Surrogate-model predictions

[ML-predicted r²SCAN+rVV10] P42/mnm MgF2(100) on P-3m1 SrMg2Sb2(10-11): separation work = 0.5 J m⁻²